Compound	Symmetry	Method	Remark	Result
P42/mnm IrO2(110) on F-43m ZnTe(110)	-	ML-r2SCAN+rVV10 with HSE06 band edges	this method failed a lab check	EF − Ev at the interface 0.55 eV
cubic ZrMo2(110)/orthorhombic Cu3Sn(001) interface	-	ML-r2SCAN+rVV10	-	work function of the film minus that of the substrate -0.63 eV
Sr3CaIrO6	R-3c	ML-r2SCAN	-	energy separation to the next conduction band of the same spin 0.00 eV
tetragonal intermetallic CaPd9Rh2	No. 123	ML-r2SCAN	-	average interband ε₂ between 800 and 2500 nm 58.0
triclinic C12H22N10O8	No. 1	ML-r2SCAN+rVV10 shifted to the HSE06 gap	-	α_direct at λ = 589 nm 0.0 per μm
Ti3Nb2Sn3	P63/mcm	ML-r2SCAN	-	interband part of Im ε(ω) at a photon energy of 2 eV 21.4
monoclinic BiRbTe2Cl	No. 11	ML-r2SCAN+rVV10	-	effective hole mass for density of states calculations 1.74 m₀
tetragonal intermetallic ScCu2Ga2	No. 129	ML-r2SCAN	-	interband part of Im ε(ω) at a photon energy of 1.25 eV 19.0
V6IrSn	Pm-3	ML-r2SCAN	-	interband part of Im ε(ω) at a photon energy of 1.5 eV 49.2
hexagonal intermetallic Ca2Mg3Cu5Sn5	No. 189	ML-r2SCAN	-	N(EF) with SOC 0.319 per eV per atom
C28H26N2Te2	P-1	ML-r2SCAN + spin-orbit coupling	-	bandgap (r2SCAN, SOC included) 1.69 eV
monoclinic intermetallic ScTi3Mn8	No. 8	ML-r2SCAN	-	charge-current spin polarization Pj 19 %